Output of a DFT surrogate for known or invented materials (not calculations):

1. triclinic Mg2BeGa2Se6 [P-1, #2], evaluated at temperature T = 300 K: ML-r2SCAN+rVV10 ρc_v 1.6 MJ/(m³ K)
2. trigonal BaCa2As2 [P-3m1, #164], evaluated at temperature T = 300 K: ML-r2SCAN+rVV10 ρc_v 1.2 MJ/(m³ K)
3. ZnP2O4 [P21/c], at 300 K: ML-r2SCAN+rVV10 ρc_v 2.1 MJ/(m³ K)
4. NaAl3Se5 [P1], at 300 K: ML-DFT (r2SCAN) ρc_v 1.4 MJ/(m³ K)
5. Sc2CrFeSb2O9 [Pc], at 300 K: ML-DFT (r2SCAN) ρc_v 2.6 MJ/(m³ K)
6. tetragonal YBi2O4Cl [P4/mmm, #123], evaluated at temperature T = 300 K: ML-DFT (r2SCAN) ρc_v 2.1 MJ/(m³ K)
7. rhombohedral CsZnP3O9 [R3, #146], evaluated at temperature T = 300 K: ML-DFT (r2SCAN) ρc_v 1.8 MJ/(m³ K)
8. rhombohedral NiZrO3 [R-3, #148], evaluated at temperature T = 300 K: ML-DFT (r2SCAN) ρc_v 2.9 MJ/(m³ K)